These calculated values have been blurred a little, so none is exact.

The short answer is that the approximate DFT-r2SCAN band offset shift (Al$_{0.25}$Ga$_{0.75}$As − GaAs) for Sb replacing As at the interface between Al$_{0.25}$Ga$_{0.75}$As and the GaAs(001) substrate (0.78×10¹⁴ atoms/cm²) is -0.03 eV.
Q: What is the approximate DFT-HSE06 band offset shift (Al$_{0.5}$Ga$_{0.5}$As − GaAs) for In substituting for Al or Ga at the Al$_{0.5}$Ga$_{0.5}$As/GaAs(001) interface (1.56×10¹⁴ atoms/cm²)? A: about 0.00 eV.
Next is Sc substituting for Al or Ga at the Al$_{0.5}$Ga$_{0.5}$As/GaAs(001) interface (0.78×10¹⁴ atoms/cm²), where approximate DFT-r2SCAN puts the band offset shift (Al$_{0.5}$Ga$_{0.5}$As − GaAs) at about 0.00 eV.
Here the band offset shift (Si$_{0.5}$Ge$_{0.5}$ − Ge) for interstitial O at the Si$_{0.5}$Ge$_{0.5}$/Ge(001) interface (0.78×10¹⁴ atoms/cm²) (remark: the alloy is an ordered stand-in) is given by approximate DFT-r2SCAN as about 0.0 eV.
Approximate DFT-r2SCAN band offset shift (Ge − Si) for carbon occupying Ge or Si lattice sites at the interface of germanium on (001)-oriented silicon (1.69×10¹⁴ atoms/cm²): -0.02 eV.
Approximate DFT-HSE06 | C_Ge or C_Si at the Si$_{0.5}$Ge$_{0.5}$/Ge(001) heterointerface (1.55×10¹⁴ atoms/cm²) (remark: the alloy is an ordered stand-in) | band offset shift (Si$_{0.5}$Ge$_{0.5}$ − Ge) | 0.00 eV
The band offset shift (Si$_{0.5}$Ge$_{0.5}$ − Si) obtained with approximate DFT-r2SCAN for C incorporated on Ge or Si sites at the boundary between the Si$_{0.5}$Ge$_{0.5}$ layer and the underlying Si(110) (0.6×10¹⁴ atoms/cm²) (remark: the alloy is an ordered stand-in) is about 0.00 eV.
Note on interstitial O at the GaAs/Ge(110) interface (1.46×10¹⁴ atoms/cm²): band offset shift (GaAs − Ge) with approximate DFT-r2SCAN is about 0.0 eV.
